- amorphous In0.51C0.29H0.2 (mass density 2.187 g cm⁻³): ML-r²SCAN+rVV10 (remark: a learned potential made the glass) Young's modulus 81 GPa
- amorphous Ga0.08Ge0.45Te0.47: ML-r²SCAN+rVV10 (remark: a learned potential made the glass) Young's modulus 33.2 GPa
- amorphous Hf91Lu5La4 oxide: ML-r²SCAN+rVV10 (remark: a learned potential made the glass) Young's modulus 145 GPa
- amorphous Si65B16W11P8 oxide: ML-r²SCAN+rVV10 (remark: a learned potential made the glass) Young's modulus 50.5 GPa
- amorphous Al68Sr17Ti15 oxide: ML-r²SCAN+rVV10 (remark: a learned potential made the glass) Young's modulus 110 GPa
- amorphous La48Si32Ni20 oxynitride with 44% N: ML-r²SCAN+rVV10 (remark: a learned potential made the glass) Young's modulus 92 GPa
- amorphous Ta0.82Co0.14W0.04: ML-r²SCAN (remark: a learned potential made the glass; the modulus is about 15% above a fully relaxed glass's) Young's modulus 144 GPa
- amorphous Sr0.81Zr0.19O1.19: ML-r²SCAN+rVV10 (remark: a learned potential made the glass) Young's modulus 60 GPa
- amorphous SiLaAlOxNy (Si:La:Al = 81:14:5, O:N = 54:46): ML-r²SCAN+rVV10 (remark: a learned potential made the glass) Young's modulus 133 GPa
- amorphous Ge0.39As0.13Se0.48: ML-r²SCAN+rVV10 (remark: a learned potential made the glass) Young's modulus 26.8 GPa
- amorphous W65Nb25Si10: ML-r²SCAN (remark: a learned potential made the glass; the modulus is about 15% above a fully relaxed glass's) Young's modulus 200 GPa
- amorphous Ta0.52Nb0.48O2.5: ML-r²SCAN+rVV10 (remark: a learned potential made the glass) Young's modulus 76 GPa
- amorphous Ge0.18Se0.26S0.56: ML-r²SCAN+rVV10 (remark: a learned potential made the glass) Young's modulus 11.4 GPa
- amorphous W0.8Ti0.2O2.8: ML-r²SCAN+rVV10 (remark: a learned potential made the glass) Young's modulus 43.1 GPa
- amorphous Zr0.26Si0.04Te0.51Se0.19: ML-r²SCAN+rVV10 (remark: a learned potential made the glass) Young's modulus 26.9 GPa
- amorphous In0.06Ge0.48Te0.22S0.24: ML-r²SCAN+rVV10 (remark: a learned potential made the glass) Young's modulus 36.9 GPa
- amorphous W0.72Y0.21Ti0.07O2.615: ML-r²SCAN+rVV10 (remark: a learned potential made the glass) Young's modulus 44.0 GPa
- amorphous Fe0.55Y0.26B0.08P0.11: ML-r²SCAN (remark: a learned potential made the glass; the modulus is about 15% above a fully relaxed glass's) Young's modulus 87 GPa
- amorphous Zn0.46Mg0.25La0.16Sr0.13O1.08: ML-r²SCAN+rVV10 (remark: a learned potential made the glass) Young's modulus 83 GPa
- amorphous Bi0.66Al0.34O1.5: ML-r²SCAN+rVV10 (remark: a learned potential made the glass) Young's modulus 58 GPa
- amorphous Hf0.88Ba0.12O1.88: ML-r²SCAN+rVV10 (remark: a learned potential made the glass) Young's modulus 125 GPa
- amorphous AlCaOxNy (Al:Ca = 62:38, O:N = 93:7): ML-r²SCAN+rVV10 (remark: a learned potential made the glass) Young's modulus 105 GPa
- amorphous Ti0.69Zn0.18N0.13: ML-r²SCAN (remark: a learned potential made the glass; the modulus is about 15% above a fully relaxed glass's) Young's modulus 123 GPa
- amorphous Al77Mo23 oxynitride with 16% N: ML-r²SCAN+rVV10 (remark: a learned potential made the glass) Young's modulus 149 GPa
- amorphous Hf65Y35 oxide: ML-r²SCAN+rVV10 (remark: a learned potential made the glass) Young's modulus 136 GPa
- amorphous Hf0.5Al0.4Zr0.05Ta0.05O1.825: ML-r²SCAN+rVV10 (remark: a learned potential made the glass) Young's modulus 151 GPa
- amorphous Ge0.05Te0.72Se0.23: ML-r²SCAN+rVV10 (remark: a learned potential made the glass) Young's modulus 17.9 GPa
- amorphous (La2O3)0.222(ZrO2)0.403(Al2O3)0.167(HfO2)0.208: ML-r²SCAN+rVV10 (remark: a learned potential made the glass) Young's modulus 113 GPa
- amorphous Al0.52Mg0.4B0.08O1.3: ML-r²SCAN+rVV10 (remark: a learned potential made the glass) Young's modulus 128 GPa
- amorphous Ti0.62Si0.38: ML-r²SCAN (remark: a learned potential made the glass; the modulus is about 15% above a fully relaxed glass's) Young's modulus 155 GPa
- amorphous ZrAlOxNy (Zr:Al = 74:26, O:N = 46:54): ML-r²SCAN+rVV10 (remark: a learned potential made the glass) Young's modulus 154 GPa
- amorphous Zr0.51Nb0.42Te0.07O2.21: ML-r²SCAN+rVV10 (remark: a learned potential made the glass) Young's modulus 100 GPa